ML estimates for materials that may not exist (not first-principles results)

ML-DFT-r2SCAN run on Gd3Y5O12 (P1) finished: hole effective mass = 7.0 m₀
ML-r²SCAN+U run on RbMoF4 (P21/c, No. 14) finished: hole effective mass = 14.8 m₀
ML-r²SCAN+rVV10 run on CsLa2AgS4 (Cmcm, No. 63) finished: hole effective mass = 1.50 m₀
ML-DFT-r2SCAN run on BaHf2O4·H2O (P-1, No. 2) finished: hole effective mass = 2.74 m₀